Estimates, from a fitted model

Columns: ML-estimated maximum zone-centre phonon frequency [cm⁻¹]; ML-estimated thermal conductivity [W/(m K)]; ML-estimated melting point [K]
CrSiAs: 430, 6.6, 1389
CuSbSe3: 240, 1.2, 753
NiAuC2: 1400, 20, 1270
R-3 MnCuF6: 590, 2.6, 762
YbIn2: 150, 10, 1262
Tl2SbGeF9: 610, 0.58, 602
Fm-3c Sc(BH4)3: 2800, 5.3, 507
Cs11EuFe4O13: 670, 0.9, 1146
NiON2: 1500, 11, 1008
Sr2LiTa3C3O16: 1500, 1.5, 1461
F-43m CoSbTe: 260, 5.4, 1253
CrAsO4: 940, 9, 1600
I-42d HgSn2N2: 630, 7.7, 896
Er2NiGe4O12: 900, 3.0, 1738
Li3Be3ZnSiP5: 600, 5.5, 1564
V2Zn3S8: 490, 1.8, 1160
Rh17S18: 370, 14, 1526
Cu2S3Te: 370, 1.8, 830
Cs2PdSi2: 660, 1.2, 985
Hf0.22Zr0.78SiO4: 1000, 10, 2176
Fe0.8Ni0.2F2: 530, 3.3, 1279
CsDyBr3: 180, 5.5, 1049
SbI: 150, 0.9, 594